A fitted model's guesses for possibly hypothetical materials

an ML model of a dielectric-dependent hybrid + SOC run on interface of YScO3 with CaSnO3, (001) orientation, at the in-plane lattice constant of KNbO3 (remark: this method failed a lab check) finished: valence band offset ΔE_v (positive if lower in CaSnO3) = 0.89 eV
ML-r2SCAN+rVV10 run on monoclinic AgCd2GaSe2Te2 [Cm, No. 8], V_Ag[0], Ag-rich conditions finished: formation energy E_f = 0.29 eV
ML-r2SCAN+rVV10 run on Nb–Mg amorphous alloy (74 at.% Nb and 26 at.% Mg, mass density 2.116 g cm⁻³) (remark: a learned potential made the glass) finished: ΔE_f = 0.35 eV/atom
ML-r2SCAN meta-GGA run on rhombohedral F2P [R-3m, No. 166] finished: G-modulus = 5.7 GPa
ML-r2SCAN+U run on Ra2GeO4 [I4/mmm], neutral O vacancy, O-rich finished: formation energy E_f = 4.45 eV
ML-r2SCAN meta-GGA run on crystalline Ir3W on amorphous HfO2 (remark: a learned potential made the glass) finished: W_sep (unrelaxed) = 2.31 J/m^2
ML-r2SCAN+rVV10 with HSE06 band edges run on cubic La(111) on a SrF2(111) substrate (remark: this method failed a lab check) finished: E_c − E_F at the interface = 1.52 eV
ML-r2SCAN meta-GGA run on B solute in Ni at 800 K finished: Gibbs free energy of grain boundary segregation = -1.59 eV
ML-r2SCAN meta-GGA run on tetragonal Ti2PdMg [P4/mmm, No. 123] finished: bulk modulus K = 105 GPa
ML-r2SCAN meta-GGA run on orthorhombic Y2AsSe [Pmmn, No. 59] finished: G-modulus = 52 GPa
ML-r2SCAN with HSE06's shift run on amorphous Ta55Ca24Zr21 oxide (remark: a learned potential made the glass; this method failed a lab check) finished: estimated Tauc gap = 4.90 eV
ML-r2SCAN meta-GGA run on monoclinic NH4In4IBr4 [Cm, No. 8] (remark: without LO-TO splitting) finished: highest Γ-point phonon frequency = 2730 1/cm
ML-HSE06 + SOC run on interface of Al0.5625Ga0.4375As0.0625P0.9375 with GaP0.1875As0.8125, (001) orientation, at the in-plane lattice constant of GaAs (remark: this method failed a lab check) finished: valence band offset ΔE_v (positive if lower in GaAs0.8125P0.1875) = -0.55 eV
ML-r2SCAN+rVV10 run on YCI bilayer (remark: this method failed a lab check) finished: interlayer separation energy = 0.238 J/m^2
ML-r2SCAN+rVV10 run on CaGaAlSe4 [I-4] finished: low-frequency dielectric constant = 10.5
ML-r2SCAN meta-GGA run on tetragonal Zn4BeTe5 [I-4m2, No. 119], V_Zn[0], Zn-rich conditions finished: formation energy E_f = 2.42 eV
ML-r2SCAN+rVV10 run on amorphous Si43B42Ti15 oxide (remark: a learned potential made the glass) finished: mass density ρ_m = 2.26 g/cm^3
ML-r2SCAN meta-GGA run on orthorhombic MnGaSnO5 [Pnnm, No. 58], temperature: 300 finished: r2SCAN-BTE orientationally averaged lattice thermal conductivity at room temperature in the isotopically pure limit = 9.0 W/m-K
ML-r2SCAN meta-GGA run on monoclinic LiPr(SO4)2 [P21/c, No. 14] finished: electron effective mass m* = 6.5 mₑ
ML-r2SCAN, from the Fermi surface run on rhombohedral Nb4W [R-3m, No. 166] finished: average plasma frequency ω_p = 7.58 eV
ML-r2SCAN+rVV10 run on hexagonal AlHTe [P63/mmc, No. 194], V_Te[0], Te-rich conditions finished: formation energy E_f = 2.30 eV
ML-r2SCAN with HSE06 band edges run on BaZn2Si2O7 [Cmcm], Ni on Zn's site (remark: further charges may be stable) finished: (0/-1) acceptor level above the valence band = 4.78 eV
ML-r2SCAN meta-GGA run on a-SiO2/a-HfO2 interface with Sm–Rb oxide interlayer (cation ratio 75:25) (remark: a learned potential made the glass; this method failed a lab check; the HfO2 is largely crystalline) finished: Vth change = -0.888 V
ML-HSE06 hybrid DFT run on monoclinic Ca3Mn5Cl16 [Cm, No. 8] finished: electronic dielectric constant = 2.93
ML-r2SCAN meta-GGA run on trigonal Sr3Ni2Cu2P4 [P-3m1, No. 164] finished: bulk modulus K = 83 GPa
ML-r2SCAN with HSE06's shift run on a-SiBPOx (Si:B:P = 56:31:13) (remark: a learned potential made the glass; this method failed a lab check) finished: estimated Tauc gap = 8.00 eV
ML-DD-RSH-CAM run on monoclinic scandium sesquiselenide [C2/m, No. 12], N_Se (remark: further charges may be stable) finished: (0/-1) acceptor level above the valence band = 0.06 eV
ML-r2SCAN meta-GGA run on tetragonal gadolinium oxyselenide [I41md, No. 109] finished: electronic dielectric constant = 5.50
ML-r2SCAN meta-GGA run on orthorhombic W2O3(PO4)2 [Pnma, No. 62] finished: bulk modulus K = 55 GPa
ML-r2SCAN+rVV10 run on rhombohedral AgHg6F12 [R-3, No. 148], (14-50) surface plane finished: work function Φ = 6.16 eV
ML-r2SCAN meta-GGA run on tetragonal KBiWO4(SO4) [I-4, No. 82] finished: formation energy = -1.90 eV/atom
ML-r2SCAN meta-GGA run on tetragonal ScZnCoB2 [I-4m2, No. 119] finished: bulk modulus K = 167 GPa